Machine-learning estimates, not calculations

formula  symmetry  system  functional  result
ZnO  -  interstitial Ag in charge state +2, wurtzite  estimated r2SCAN  migration enthalpy 0.58 eV
TiSi2  -  Mo_Si–V_Si pair, C54  ML-estimated r2SCAN  migration barrier 1.63 eV
3C-SiC  -  Mo interstitial in charge state +3  surrogate HSE06  long-range migration barrier 2.77 eV
Y2O3  Ia-3  migration of interstitial palladium, bixbyite, charge +3  estimated r2SCAN  activation energy for migration 1.58 eV
ZnTe  F-43m  Ge substituting Zn and migrating via a Zn vacancy with charge 0, zinc-blende  surrogate r2SCAN  migration barrier 1.7 eV
fluorite CaF2  -  Hf_int, q = +2  ML-r2SCAN  rate-limiting migration barrier 2.25 eV
Ge  -  vacancy-mediated Te_Ge (V_Ge partner), q = +1, diamond-cubic  surrogate r2SCAN  hopping barrier for long-range diffusion 1.32 eV
ZnSe  F-43m  diffusing Cu interstitials, q = +2, zinc-blende  surrogate HSE06  kinetic barrier to long-range diffusion 0.44 eV
Y3Al5O12  -  Ge atom at an interstitial site in the +4 charge state, garnet  estimated r2SCAN  energy barrier for diffusion (excluding formation) 1.47 eV
HfO2  P21/c  P substituting O and migrating via a O vacancy, q = +3, monoclinic  surrogate r2SCAN  migration enthalpy 2.37 eV
ZrO2  P21/c  interstitial Cu diffusion, monoclinic, charge 0  estimated HSE06  hopping barrier for long-range diffusion 1.87 eV
Cu2O  Pn-3m  P interstitial in charge state +3, cuprite  ML-r2SCAN  migration barrier 0.95 eV
AlAs  F-43m  Si_int [0], zinc-blende  estimated r2SCAN  migration barrier 0.84 eV
ZnS  -  interstitial Al atoms [+1], zinc-blende  ML-predicted HSE06  diffusion barrier 1.02 eV
diamond  -  interstitially diffusing Cu carrying total charge +2  estimated r2SCAN  migration enthalpy 0.67 eV
BeO  -  Zr_i^+2, wurtzite  ML-predicted r2SCAN  long-range migration barrier 1.71 eV